| Formula | Space group | Method | Estimated band gap [eV] |
|---|---|---|---|
| Ra2As2O7 | P-1 | ML-HSE06 | 5.3 |